Estimated by a model fitted to DFT

Within surrogate HSE06, a nearest-neighbor Bi(Si)–Beᵢ pair in elemental silicon is found to have a binding energy (positive = bound) for neutral defects of 0.46 eV. In on Zn's site next to interstitial Zn in wurtzite ZnO (P63mc) was studied in estimated HSE06, where its binding energy (positive = bound) for In(Zn)⁺ + Znᵢ²⁺ → (In(Zn)–Znᵢ)³⁺ equals -1.12 eV.